Estimated by a model fitted to DFT

Task: estimate the ML-predicted r²SCAN+rVV10 result for antifluorite Ir2P (100) deposited on tetragonal Hf3Si2 (111).
Answer: work of separation 5.89 J/m²

Q: What does ML-predicted r²SCAN+rVV10 give for hexagonal Hf (10-10) deposited on fluorite-type HgF2 (100) (remark: this method failed a lab check: work of separation)?
A: The work of separation is 5.82 J/m².

Q: What does ML-predicted r²SCAN+rVV10 give for cubic ScAl3 (111) deposited on tetragonal CuInSe2 (103) (remark: this method failed a lab check: work of separation)?
A: The work of separation is 1.57 J/m².

Task: estimate the ML-predicted r²SCAN+rVV10 result for fcc Pt (110) deposited on hexagonal AuSn (10-11).
Answer: work of separation 3.35 J/m²

Task: estimate the ML-predicted r²SCAN+rVV10 result for tetragonal MoSi2 (101) deposited on orthorhombic BaBr2 (101) (remark: this method failed a lab check: work of separation).
Answer: work of separation 0.5 J/m²

Task: estimate the ML-predicted r²SCAN+rVV10 result for Sb(0001) on Ta3N5(011) (pseudobrookite structure) (remark: this method failed its lab check).
Answer: work of separation 0.48 J/m²

Q: What does ML-predicted r²SCAN+rVV10 give for cubic ZnSe (111)A deposited on orthorhombic AgCuS (001)?
A: The work of separation is 1.48 J/m².

Task: estimate the ML-predicted r²SCAN+rVV10 result for cubic RuAl (111) deposited on hexagonal AlB2 (0001).
Answer: work of separation 5.13 J/m²